Machine-learning estimates, not calculations

Compound & Symmetry & Case & Theory & Remark & Result \\
\hline
ZB gallium monoarsenide & - & beryllium interstitial paired with a chlorine-for-arsenic substitution & ML-HSE06 hybrid DFT & - & binding energy (positive if they attract) (between neutral defects) 0.9 eV \\
ZrO2 & P42/nmc & As migration by the vacancy mechanism, tetragonal, on O's site, paired with a vacancy of O, charge +1 & ML-r2SCAN meta-GGA & - & migration barrier 2.01 eV \\
diamond cubic elemental silicon & Fd-3m, No. 227 & chlorine on a lattice site paired with arsenic on a lattice site & ML-predicted HSE06 hybrid DFT & shallow levels aren't counted & transition level above valence band (+1/0) 0.77 eV \\
hafnium zirconate & Pc, No. 7 & sodium-for-hafnium substitution paired with a lanthanum-for-zirconium substitution, compositionally ordered alloy & ML-estimated HSE06 hybrid DFT & shallow levels aren't counted & transition level above valence band (+1/0) 0.61 eV \\
beta-gallium sesquioxide & - & gallium self-interstitial paired with a copper-for-gallium substitution & ML-predicted HSE06 hybrid DFT & - & binding energy (positive if they attract) (between neutral defects) 6.57 eV \\
β-trisilicon tetranitride & P63/m, No. 176 & antisite nitrogen on the silicon sublattice paired with a boron-for-silicon substitution & surrogate HSE06 hybrid DFT & shallow levels aren't counted & transition level above valence band (-4/-5) 5.69 eV \\
aluminium arsenide & F-43m, No. 216 & W_i diffusion, zinc-blende, q = 0 & estimated r2SCAN meta-GGA & - & migration barrier 1.56 eV \\
beryllium monoxide & P63mc, No. 186 & Ti_i diffusion, wurtzite, q = +4 & surrogate r2SCAN meta-GGA & - & migration barrier 2.3 eV \\
boron monoarsenide & F-43m, No. 216 & C_i diffusion, zinc-blende, q = +2 & surrogate HSE06 hybrid DFT & - & migration barrier 1.25 eV \\
bixbyite In2O3 & Ia-3 & W on In's site next to interstitial Li & ML-estimated HSE06 hybrid DFT & - & binding energy (positive if they attract) (W_In(+3) + Li_i(+1) + e⁻ → W_In–Li_i(+3)) -0.66 eV \\
carborundum & P63mc, No. 186 & migration of the Zn_C–V_C pair, 4H, q = +2 & ML-estimated HSE06 hybrid DFT & - & migration barrier 4.37 eV \\
alpha-quartz germanium(IV) oxide & - & chlorine interstitial paired with a chlorine-for-oxygen substitution & estimated HSE06 hybrid DFT & - & binding energy (positive if they attract) (Cl_O(+1) + Cl_i(0) → Cl_O–Cl_i(+1)) 0.5 eV \\
gold & Fm-3m, No. 225 & migration of the Nb_Au–V_Au pair, fcc & ML-r2SCAN meta-GGA & - & migration barrier 0.91 eV \\
CuAu-I ordered InGaAs2 & P-4m2 & K on In's site next to P on As's site, an ordered alloy & ML-estimated HSE06 hybrid DFT & - & binding energy (positive if they attract) (between neutral defects) 0.36 eV \\
monoclinic hafnium(IV) oxide & P21/c, No. 14 & tantalum-for-hafnium substitution paired with a niobium-for-hafnium substitution & ML-predicted HSE06 hybrid DFT & - & binding energy (positive if they attract) (Nb_Hf(0) + Ta_Hf(+1) → Nb_Hf–Ta_Hf(+1)) 0.06 eV \\
wurtzite gallium mononitride & P63mc, No. 186 & iron interstitial paired with a phosphorus-for-nitrogen substitution & ML-predicted HSE06 hybrid DFT & - & binding energy (positive if they attract) (between neutral defects) 0.23 eV \\
2H-tungsten(IV) sulfide & P63/mmc, No. 194 & hydrogen interstitial paired with a selenium-for-sulfur substitution & ML-HSE06 hybrid DFT & - & binding energy (positive if they attract) (Se_S(0) + H_i(-1) → Se_S–H_i(-1)) 0.06 eV \\
InGaZnO4 & P2/m & Ti on Zn's site next to a vacancy of In, an ordered alloy & surrogate HSE06 hybrid DFT & - & binding energy (positive if they attract) (between neutral defects) 4.86 eV \\
ZrSiO4 & I41/amd & Cd on Zr's site next to N on O's site & ML-HSE06 hybrid DFT & shallow levels aren't counted & transition level below conduction band (+4/+3) 6.11 eV \\
wurtzite zinc monoxide & P63mc, No. 186 & sodium interstitial paired with a tantalum-for-zinc substitution & ML-estimated HSE06 hybrid DFT & shallow levels aren't counted & transition level above valence band (+2/+1) 2.46 eV \\
cubic Y2O3 & Ia-3 & Hf on Y's site next to Ti on Y's site & ML-predicted HSE06 hybrid DFT & - & binding energy (positive if they attract) (Fermi level at mid-gap) -0.04 eV \\
zinc-blende gallium monophosphide & - & fluorine interstitial paired with a scandium-for-gallium substitution & ML-predicted HSE06 hybrid DFT & - & binding energy (positive if they attract) (between neutral defects) 0.47 eV \\
α-quartz silicon(IV) oxide & - & silicon self-interstitial paired with a beryllium-for-silicon substitution & ML-predicted HSE06 hybrid DFT & - & binding energy (positive if they attract) (Be_Si(-2) + Si_i(+2) → Be_Si–Si_i(0)) 5.09 eV \\
diamond-cubic Ge & Fd-3m & Ga on Ge's site next to Te on Ge's site & surrogate HSE06 hybrid DFT & - & binding energy (positive if they attract) (Fermi level at the valence band's top) 0.83 eV \\